A fitted model's guesses for real and hypothetical materials:

PdSe (space group P42/m), Bi on Se's site by ML-DD-RSH-CAM (remark: further charges may be stable) => charge-state transition level (0/-) referenced to the VBM 0.49 eV
Pca21 ZrO2(210) on R-3c LaAlO3(01-12) by ML-r2SCAN+rVV10 (remark: this method failed a lab check) => interface separation energy 2.23 J/m^2
monoclinic EuIn6O12V (space group P21/c) by ML-DFT (r2SCAN) => estimated energy band gap 0.04 eV
orthorhombic Er2HfS5 (space group Pbam) by ML-r2SCAN+rVV10 => bulk modulus B_0 97 GPa
P4/nmm CuMnAs(110) on C2/m Zn2V2O7(021) by ML-r2SCAN+rVV10 (remark: this method failed a lab check) => interface separation energy 1.10 J/m^2
triclinic As7Ca2I (space group P-1) by ML-DFT (r2SCAN) => static dielectric constant 12.8
tetragonal Al2CaTe4 (space group I422) by ML-hybrid DFT (HSE06) => ε_∞ 7.27
rhombohedral NSc2 (space group R-3m) by ML-DFT (r2SCAN) => electrical resistivity at 300 K 28.6 μΩ-cm
Tc solute in Ag at 750 K by ML-DFT (r2SCAN) => Gibbs energy of GB segregation -0.03 eV
cubic AlMnSi2 (space group Fm-3m) by ML-DFT (r2SCAN) => mean linear CTE at 300 K 13.0 ×10⁻⁶ K⁻¹
Nb(110)/Sc2Si2O7(110) (thortveitite structure) by ML-r2SCAN+rVV10 with HSE06 band edges => n-type Schottky barrier 1.55 eV
tetragonal Ca2In6Rh (space group P4/mmm) by ML-DFT (r2SCAN) => ω_p 4.90 eV
monoclinic Ni2PdPt3 (space group Pm) by ML-DFT (r2SCAN) => elastic shear modulus 80 GPa
PbTe(110)/hexagonal MoTe2(0001), fit 2 by ML-r2SCAN+rVV10 (remark: this method failed a lab check) => interface separation energy 0.32 J/m^2
amorphous 84.9Ta2O5-11.3BaO-3.8Nb2O5 (mol%) by ML-r2SCAN+rVV10 (remark: a learned potential made the glass) => ρ 7.28 g/cm^3
monoclinic HgSe3Zn2 (space group Cc), V_Hg defect, in the growth that favours it most by ML-r2SCAN+rVV10 with HSE06 band edges (remark: further charges may be stable) => defect formation energy E^f for a mid-gap Fermi level 1.34 eV